Task: estimate the ML-r²SCAN result for a dilute Y impurity in face-centered cubic aluminium.
Answer: ΔH_sol (elemental solute reference) -0.7 eV

Task: estimate the ML-r²SCAN result for a dilute Sn impurity in fcc metallic rhodium.
Answer: ΔH_sol (elemental solute reference) -0.7 eV

Q: What does ML-r²SCAN give for a dilute Pt impurity in zirconium (Zr) (space group P6/mmm, No. 191)?
A: The ΔH_sol (elemental solute reference) is -1.4 eV.

Q: What does ML-r²SCAN give for a dilute Mg impurity in cobalt metal (Co) (space group P6_3/mmc, No. 194)?
A: The ΔH_sol (elemental solute reference) is 0.8 eV.

Task: estimate the ML-r²SCAN result for a dilute In impurity in manganese metal (Mn) (space group Im-3m, No. 229).
Answer: ΔH_sol (elemental solute reference) 0.1 eV

Task: estimate the ML-r²SCAN result for a dilute Au impurity in bcc molybdenum.
Answer: ΔH_sol (elemental solute reference) 1.3 eV

Q: What does ML-r²SCAN give for a dilute Nb impurity in rhenium (Re) (space group P6_3/mmc, No. 194)?
A: The ΔH_sol (elemental solute reference) is -0.2 eV.

Task: estimate the ML-r²SCAN result for a dilute Ga impurity in bcc vanadium metal.
Answer: ΔH_sol (elemental solute reference) -1.0 eV

Task: estimate the ML-r²SCAN result for a dilute Mn impurity in A15 niobium metal.
Answer: ΔH_sol (elemental solute reference) 0.1 eV

Task: estimate the ML-r²SCAN result for a dilute Sn impurity in hafnium metal (Hf) (space group P6_3/mmc, No. 194).
Answer: ΔH_sol (elemental solute reference) -0.8 eV

Task: estimate the ML-r²SCAN result for a dilute Ag impurity in iridium (Ir) (space group Fm-3m, No. 225).
Answer: ΔH_sol (elemental solute reference) 1.6 eV

Task: estimate the ML-r²SCAN result for a dilute Cu solute in Ta (space group Im-3m).
Answer: ΔH_sol (elemental solute reference) 0.7 eV

Q: What does ML-r²SCAN give for a dilute Sc impurity in A15 wolfram?
A: The ΔH_sol (elemental solute reference) is 0.5 eV.